Surrogate-model predictions

SiO2 (P3221), selenium migration by the interstitial mechanism, α-quartz, charge -2
functional: ML-r2SCAN
energy barrier for diffusion (excluding formation): 0.6 eV

TiO2 (I41/amd), mobile interstitial Ta with charge +2, anatase
functional: surrogate r2SCAN
migration barrier: 1.52 eV

SiC (F-43m), In_i carrying total charge +3, 3C
functional: ML-estimated r2SCAN
kinetic barrier to long-range diffusion: 3.27 eV

Si2N2O (Cmc21), P migration by the interstitial mechanism, orthorhombic, charge +5
functional: ML-r2SCAN
diffusion barrier: 2.32 eV

hafnon, HfSiO4, mobile interstitial Mn, q = +3
functional: ML-predicted r2SCAN
diffusion barrier: 0.61 eV

MgO (Fm-3m), Ag migration by the interstitial mechanism, rock-salt, charge +2
functional: ML-estimated r2SCAN
kinetic barrier to long-range diffusion: 0.96 eV

monoclinic HfO2, +5 state of the As interstitial
functional: ML-predicted HSE06
hopping barrier for long-range diffusion: 2.95 eV

silicon, -2 state of Zn_Si–V_Si pair
functional: ML-HSE06
activation energy for migration: 1.59 eV

rutile GeO2, Se_int in the +2 charge state
functional: surrogate r2SCAN
migration enthalpy: 1.08 eV

ZnTe (F-43m), +2 state of mobile interstitial Si, zinc-blende
functional: surrogate r2SCAN
migration barrier: 0.71 eV

wurtzite GaN, interstitial Zr [+2]
functional: ML-r2SCAN
migration barrier: 1.7 eV

ZrO2, mobile interstitial Ag [0], tetragonal
functional: surrogate r2SCAN
energy barrier for diffusion (excluding formation): 1.33 eV

Al2O3 (R-3c), As on interstitial sites in the +3 charge state, corundum
functional: ML-predicted r2SCAN
diffusion barrier: 3 eV

BAs, interstitial Sb atoms with charge -1, zinc-blende
functional: ML-HSE06
activation energy for migration: 1.56 eV

Sc2O3 (Ia-3), Li_Sc + V_Sc complex with charge -5, bixbyite
functional: ML-HSE06
migration barrier: 1.84 eV

AlAs, Zn interstitial [+2], zinc-blende
functional: ML-predicted r2SCAN
rate-limiting migration barrier: 0.53 eV

CdTe, Sc_Cd with a neighbouring V_Cd [-1], zinc-blende
functional: ML-predicted r2SCAN
kinetic barrier to long-range diffusion: 1.19 eV

ZnS (F-43m), migration of interstitial F, zinc-blende, charge -1
functional: surrogate r2SCAN
diffusion barrier: 1.13 eV

C (Fd-3m), As migration by the interstitial mechanism, diamond-cubic, charge +1
functional: estimated r2SCAN
rate-limiting migration barrier: 4.46 eV

bulk hexagonal BN, Se on interstitial sites, q = -2
functional: ML-estimated HSE06
migration barrier: 0.64 eV

bixbyite In2O3, Ni interstitial in charge state +3
functional: surrogate HSE06
rate-limiting migration barrier: 1.04 eV

LiTaO3 (R3c), migration of interstitial calcium, rhombohedral, charge +2
functional: ML-HSE06
rate-limiting migration barrier: 2.05 eV

AlN, Bi atom at an interstitial site in the +3 charge state, wurtzite
functional: surrogate r2SCAN
energy barrier for diffusion (excluding formation): 1.8 eV

SiGe (F-43m), migration of interstitial Ta, ordered zinc-blende, charge +2
functional: surrogate r2SCAN
rate-limiting migration barrier: 2.21 eV

Cu2O (Pn-3m), interstitial Fe atoms in the +3 charge state, cuprite
functional: ML-predicted HSE06
migration energy: 0.57 eV

Ga2O3 (C2/m), Re migration by the vacancy mechanism, β-phase, on Ga's site, paired with a vacancy of Ga, charge +1
functional: estimated HSE06
diffusion barrier: 3.09 eV